Surrogate-model predictions

formula & theory & remark & result \\
\hline
indium monotelluride (100) [Fm$\bar{3}$m] with a titanium(0001) [P6$_3$/mmc] overlayer & ML-r2SCAN+rVV10 & - & work per unit area to separate the interface into two free surfaces 2.4 J/m2 \\
uranyl fluoride (0001) [R$\bar{3}$m] with a tungsten disilicide (101) [I4/mmm] overlayer & ML-r2SCAN+rVV10 & this method failed a lab check: work of separation & work per unit area to separate the interface into two free surfaces 0.7 J/m2 \\
Ba$_2$ZnBi$_2$(010) [Ibam] with a tantalum dioxide (110) [P4$_2$/mnm] overlayer & ML-r2SCAN+rVV10 & this method failed a lab check: work of separation & work per unit area to separate the interface into two free surfaces 0.8 J/m2 \\
Ca$_3$AsN(100) [Pnma] with a Ti$_5$Se$_4$(100) [I4/m] overlayer & ML-r2SCAN+rVV10 & this method failed a lab check: work of separation & work per unit area to separate the interface into two free surfaces 0.5 J/m2 \\
CuAl(11$\bar{2}$) [C2/m] with a thallium(0001) [P6$_3$/mmc] overlayer & ML-r2SCAN+rVV10 & - & work per unit area to separate the interface into two free surfaces 1.3 J/m2 \\
Fm-3m Co(100) on Fm-3m ThO2(110) & ML-r2SCAN+rVV10 & this method failed a lab check: work of separation & work per unit area to separate the interface into two free surfaces 0.9 J/m2 \\
silver tetrafluoroaurate (100) [I4/mcm] with a calcium titanate (010) [Pnma] overlayer & ML-r2SCAN+rVV10 & - & work per unit area to separate the interface into two free surfaces 1.1 J/m2 \\
Fm-3m LaS(100) on P-3m1 Ti2O(01-11) & ML-r2SCAN+rVV10 & - & work per unit area to separate the interface into two free surfaces 1.3 J/m2 \\
copper gallium telluride (110) [I$\bar{4}$2d] with a ruthenium aluminide (110) [Pm$\bar{3}$m] overlayer & ML-r2SCAN+rVV10 & this method failed a lab check: work of separation & work per unit area to separate the interface into two free surfaces 1.9 J/m2 \\
IrGe$_4$(10$\bar{1}$1) [P3$_1$21] with a CuAu(101) [P4/mmm] overlayer & ML-r2SCAN+rVV10 & - & work per unit area to separate the interface into two free surfaces 2 J/m2 \\
lanthanum oxysulfide (0001) [P$\bar{3}$m1] with a cobalt monosilicide (111) [P2$_1$3] overlayer & ML-r2SCAN+rVV10 & this method failed a lab check: work of separation & work per unit area to separate the interface into two free surfaces 1.3 J/m2 \\
magnesium(0001) coating on Al$_2$SiO$_5$(001) & ML-r2SCAN+rVV10 & this method failed a lab check: a work of adhesion's change between two substrates & reversible work per unit area to separate the interface into two free surfaces 0.8 J/m2 \\